Neither calculated nor measured, every value below is a machine-learned model's estimate of what the named method would find. Some random noise has been added.

Estimated dopant segregation energy for substitutional carbon at the Ge(111) face beneath a layer of Ni$_{3}$Si (remark: an idealized interface) (ML-estimated r2SCAN meta-GGA): -0.8 eV.
In ML-estimated r2SCAN meta-GGA, the bulk-to-interface transfer energy (dopant energy at the best interface site minus that in the semiconductor) associated with a substitutional tellurium atom sitting between the Au (fcc) film and the SiGe(100) surface (remark: an idealized interface) is about -1.8 eV.
Going by ML-estimated r2SCAN meta-GGA, the segregation energy (energy change on moving the dopant from inside the semiconductor to its most stable interface site) for ruthenium at an interstitial site at the interface of MnSi on SiGe(100) (remark: an idealized interface) should be -2.3 eV.
The ML-estimated r2SCAN meta-GGA prediction for the minimum segregation energy (interface minus semiconductor interior, at the most favourable site) of one lithium atom in an interstitial position at the plane of contact between Yb and Si(111) (remark: an idealized interface) is -0.4 eV.
Method: ML-estimated r2SCAN meta-GGA; property: interface segregation energy (referenced to the dopant inside the semiconductor, negative if the best interface site attracts it); structure: the oxygen interstitial at the plane of contact between a-Al$_{2}$Si$_{2}$O$_{7}$ and Ge(100) (remark: an idealized interface; a learned potential made the glass); value: -1.0 eV.
Q: What is the ML-estimated r2SCAN meta-GGA dopant segregation energy for zinc at an interstitial site placed at the CoAl (CsCl type)-on-Si(100) interface (remark: an idealized interface)? A: about -2.0 eV.
Turning to the RhGe (MnP type)/SiGe(110) heterointerface hosting arsenic substituting for Si (remark: an idealized interface), the ML-estimated r2SCAN meta-GGA interface segregation energy amounts to about -0.7 eV.
In this work, the segregation energy per dopant atom for the Sn/Si(110) heterointerface hosting magnesium on the Si sublattice (remark: an idealized interface) at the ML-estimated r2SCAN meta-GGA level is about -1.5 eV.
Evaluating the dopant segregation energy (best interface site relative to the semiconductor interior, negative if the interface is preferred) for one chromium atom in an interstitial position sitting between the a-Ca$_{0.8}$Ge$_{0.2}$O$_{1.2}$ film and the SiGe(100) surface (remark: an idealized interface; a learned potential made the glass) with ML-estimated r2SCAN meta-GGA gives about -1.92 eV.
For the segregation energy (dopant energy at the best interface site minus that inside the semiconductor) for the Ni$_{3}$Sb/Si(111) interface with the Zn_i defect (remark: an idealized interface), the ML-estimated r2SCAN meta-GGA value is -2.5 eV.
What does ML-estimated r2SCAN meta-GGA give for the bulk-to-interface transfer energy (dopant energy at the best interface site minus that in the semiconductor) of a single sodium interstitial at the interface of SiGe(110) with an overlayer of Ti$_{5}$Ge$_{3}$ (remark: an idealized interface)? about -0.27 eV.
ML-estimated r2SCAN meta-GGA predicts the interfacial segregation energy (energy at the preferred interface site, taking the semiconductor interior as zero) for HfGe$_{2}$ on Si(110) with gold at an interstitial site at the interface (remark: an idealized interface) to be -2.7 eV.
Entry for the Be_Si substitutional defect in the interfacial region of RuO$_{2}$ (rutile type)/SiGe(100) (remark: an idealized interface): ML-estimated r2SCAN meta-GGA segregation energy (minimum dopant energy over interface sites minus its energy within the semiconductor) = about -0.4 eV.
